Machine-learning estimates, not calculations

According to surrogate r2SCAN+rVV10, cubic Ir(110) on tetragonal ZnGa2Se4(001) (remark: this method failed a lab check: work of separation) has an ideal work of separation of 2.8 J m-2.
At the surrogate r2SCAN+rVV10 level, cubic ScSb(100) on cubic ZnSe(110) (remark: this method failed a lab check: work of separation) shows an ideal work of separation of 0.3 J m-2.
At the surrogate r2SCAN+rVV10 level, tetragonal Mo3B2(110) on cubic HfC(100) shows an ideal work of separation of 4.1 J m-2.
At the surrogate r2SCAN+rVV10 level, Ni(111) on In2O3(0001) (corundum structure) (remark: this method failed a lab check: a work of adhesion's change between two substrates) shows an ideal work of separation of 1.6 J m-2.
According to surrogate r2SCAN+rVV10, tetragonal MnIr(110) on hexagonal Be(0001) has an ideal work of separation of 4.3 J m-2.
At the surrogate r2SCAN+rVV10 level, Cmce Bi2TeO6(110) on P-3m1 CaMg2N2(10-11) shows an ideal work of separation of 1.4 J m-2.
At the surrogate r2SCAN+rVV10 level, β′-TaRu(101) on hexagonal SrAs(10-10) (remark: this method failed a lab check: work of separation) shows an ideal work of separation of 2.1 J m-2.
According to surrogate r2SCAN+rVV10, γ′-Cu3Al(100) on rhombohedral IrF3(10-14) (remark: this method failed a lab check: work of separation) has an ideal work of separation of 2.9 J m-2.
At the surrogate r2SCAN+rVV10 level, P63/mmc BN(0001) on Pnma PbCl2(001) shows an ideal work of separation of 0.2 J m-2.
According to surrogate r2SCAN+rVV10, cubic PbTe(111) on tetragonal SnO2(100) has an ideal work of separation of 0.5 J m-2.
According to surrogate r2SCAN+rVV10, orthorhombic Pd3B(001) on hexagonal AlB2(0001) has an ideal work of separation of 3.8 J m-2.
At the surrogate r2SCAN+rVV10 level, Ga(010) bonded to RuB2(210) (remark: this method has passed no lab check, and failed one on pairs that react) shows an ideal work of separation of 2.4 J m-2.
At the surrogate r2SCAN+rVV10 level, tetragonal BaNb7O9(001) on orthorhombic BiInO3(110) (remark: this method failed a lab check: work of separation) shows an ideal work of separation of 1.1 J m-2.
According to surrogate r2SCAN+rVV10, Fm-3m HoTe(100) on P-3m1 SrMg2As2(10-11) (remark: this method failed a lab check: work of separation) has an ideal work of separation of 0.8 J m-2.
According to surrogate r2SCAN+rVV10, Im-3m Li(100) on Pca21 CoAsS(100) (remark: this method failed a lab check: work of separation) has an ideal work of separation of 1.9 J m-2.
At the surrogate r2SCAN+rVV10 level, hexagonal Be(0001) on cubic YMg(110) shows an ideal work of separation of 2.7 J m-2.
At the surrogate r2SCAN+rVV10 level, I41/a BaWO4(001) on R-3 CaSnO3(10-14) shows an ideal work of separation of 1.1 J m-2.
At the surrogate r2SCAN+rVV10 level, ZrSi2-type HfGe2(001) on CdSb-type ZnAs(010) (remark: this method failed a lab check: work of separation) shows an ideal work of separation of 1.3 J m-2.
At the surrogate r2SCAN+rVV10 level, Fm-3m NdSb(100) on I41md TaAs(001) shows an ideal work of separation of 2.1 J m-2.
At the surrogate r2SCAN+rVV10 level, tetragonal Nb5Se4(110) on monoclinic ScNbO4(010) (remark: this method failed a lab check: work of separation) shows an ideal work of separation of 0.9 J m-2.
According to surrogate r2SCAN+rVV10, hexagonal LaCu2(10-10) on cubic ZnGa2O4(110) (remark: this method failed a lab check: work of separation) has an ideal work of separation of 2.3 J m-2.
At the surrogate r2SCAN+rVV10 level, tetragonal GeO2(100) on orthorhombic RbO(001) shows an ideal work of separation of 0.5 J m-2.
According to surrogate r2SCAN+rVV10, R-3m Sr3V2O8(0001) on Pnma GdScO3(110) has an ideal work of separation of 1.4 J m-2.
According to surrogate r2SCAN+rVV10, P-3m1 Ag2F(10-10) on P63/mmc NiSb(10-11) has an ideal work of separation of 1.6 J m-2.
At the surrogate r2SCAN+rVV10 level, rock-salt ThP(100) on hexagonal KSnAs(10-10) (remark: this method failed a lab check: work of separation) shows an ideal work of separation of 0.9 J m-2.
According to surrogate r2SCAN+rVV10, hexagonal NbAu2(11-20) on orthorhombic CrB(021) has an ideal work of separation of 4.4 J m-2.
According to surrogate r2SCAN+rVV10, Fm-3m LaSb(100) on Pm-3m HoTl(100) has an ideal work of separation of 1.6 J m-2.
At the surrogate r2SCAN+rVV10 level, Cmcm LaRh(001) on P-3m1 Ba5Nb4O15(0001) (remark: this method failed a lab check: work of separation) shows an ideal work of separation of 1.2 J m-2.
At the surrogate r2SCAN+rVV10 level, orthorhombic SiSe2(010) on orthorhombic Sc2Te3(001) shows an ideal work of separation of 0.2 J m-2.
According to surrogate r2SCAN+rVV10, cubic TiN(100) on cubic MgAg(100) has an ideal work of separation of 1.2 J m-2.
According to surrogate r2SCAN+rVV10, orthorhombic Ag2GeO3(011) on tetragonal SnO2(100) has an ideal work of separation of 1.4 J m-2.
At the surrogate r2SCAN+rVV10 level, trigonal ZrTe2(0001) on tetragonal Mo5Ge3(110) shows an ideal work of separation of 1.1 J m-2.